## BaPb$_2$MnCl$_8$(20$\bar{1}$) (space group P2/m), from the bulk band edges
ML-r²SCAN+rVV10 results
E$_{vac}$ − E$_{VBM}$: 6.76 eV

## Ra$_3$W$_2$O$_9$(10$\bar{1}$1) (space group R$\bar{3}$c), from the bulk band edges
ML-r2SCAN meta-GGA results
E$_{vac}$ − E$_{VBM}$: 6.11 eV

## ScRhO$_3$(001) (space group Pnma), from the bulk band edges
ML-r²SCAN+U results
E$_{vac}$ − E$_{VBM}$: 5.14 eV

## RbNiAt$_3$(0001) (space group P6$_3$/mmc), from the bulk band edges
ML-r²SCAN+U+rVV10 results
E$_{vac}$ − E$_{VBM}$: 5.14 eV